Learned estimates of DFT results for real and hypothetical materials

Formula	Functional	Remark	Static dielectric constant
amorphous As55Ta45 oxide	ML-r²SCAN	a learned potential made the glass	13.8
glassy ZrO$_2$-SiO$_2$-Ta$_2$O$_5$ (42.6 mol% SiO$_2$ and 9.3 mol% Ta$_2$O$_5$, balance ZrO$_2$)	ML-r²SCAN	a learned potential made the glass	12.1